Machine-learning estimates, not calculations

[ML-estimated r2SCAN+rVV10] RuAs2(001) covered by Ni3Se2(01-12) (remark: this method failed a lab check: work of separation): work of interfacial separation = 1.24 J m-2
[ML-estimated r2SCAN+rVV10] WO3(001) covered by HfSi(210) (remark: this method failed a lab check: work of separation): work of interfacial separation = 1.8 J m-2
[ML-estimated r2SCAN+rVV10] Cmmm Ta5B6(111) on Pm-3m ThTe(110): work of interfacial separation = 2.73 J m-2
[ML-estimated r2SCAN+rVV10] HgF2(111) covered by TaNi2(110) (remark: this method failed a lab check: work of separation): work of interfacial separation = 3.23 J m-2
[ML-estimated r2SCAN+rVV10] PbTe(111) covered by FeSn(0001) (remark: this method failed a lab check: work of separation): work of interfacial separation = 0.7 J m-2
[ML-estimated r2SCAN+rVV10] Cu2CdGeTe4(001) covered by BaZnOS(010): work of interfacial separation = 0.55 J m-2
[ML-estimated r2SCAN+rVV10] ZrSe3(001) covered by CuBSe2(101): work of interfacial separation = 0.4 J m-2
[ML-estimated r2SCAN+rVV10] ScN(100) covered by Mo3Si(100) (remark: this method failed a lab check: work of separation): work of interfacial separation = 2.02 J m-2
[ML-estimated r2SCAN+rVV10] TaP(103) covered by Mg(10-11): work of interfacial separation = 1.86 J m-2
[ML-estimated r2SCAN+rVV10] HoNiSb(110) covered by InGaSb2(112) [zincblende (110)]: work of interfacial separation = 1.72 J m-2
[ML-estimated r2SCAN+rVV10] P-3m1 Sb2Te(0001) on I4/m Ti5Te4(110): work of interfacial separation = 0.41 J m-2
[ML-estimated r2SCAN+rVV10] P6/mmm YGa2(10-11) on P21212 Pd7Se4(110): work of interfacial separation = 2.55 J m-2
[ML-estimated r2SCAN+rVV10] CuAu(001) covered by Pt2Si3(0001): work of interfacial separation = 3.18 J m-2
[ML-estimated r2SCAN+rVV10] SnO2(101) covered by BaAg2(011) (remark: this method failed a lab check: work of separation): work of interfacial separation = 1.89 J m-2
[ML-estimated r2SCAN+rVV10] LiPd(10-11) covered by ThNi2(0001): work of interfacial separation = 2.83 J m-2
[ML-estimated r2SCAN+rVV10] CuAu(101)–BaF2(111) interface (remark: this method failed a lab check: a work of adhesion's change between two substrates): work of separation (WoS) = 0.47 J m-2
[ML-estimated r2SCAN+rVV10] AlTi4N3(0001) covered by SrAg5(0001): work of interfacial separation = 3.07 J m-2
[ML-estimated r2SCAN+rVV10] hexagonal C(0001) covered by Nb2GaC(0001): work of interfacial separation = 1.29 J m-2
[ML-estimated r2SCAN+rVV10] TiAl(101)–IrSi(011) interface (remark: this method has passed no lab check, and failed one on pairs that react): work of separation (WoS) = 3.44 J m-2
[ML-estimated r2SCAN+rVV10] BaMg2As2(10-11) covered by CoPt(100) (remark: this method failed a lab check: work of separation): work of interfacial separation = 1.94 J m-2
[ML-estimated r2SCAN+rVV10] rhombohedral Ga2O3(0001) covered by V6C5(0001) (remark: this method failed a lab check: work of separation): work of interfacial separation = 1.73 J m-2
[ML-estimated r2SCAN+rVV10] Pd4Se(001) covered by TiC(100): work of interfacial separation = 2.53 J m-2
[ML-estimated r2SCAN+rVV10] RbMnF3(100) covered by CaCd2As2(10-11): work of interfacial separation = 0.79 J m-2
[ML-estimated r2SCAN+rVV10] SrMg2Bi2(0001) covered by SrPd2(111) (remark: this method failed a lab check: work of separation): work of interfacial separation = 1.34 J m-2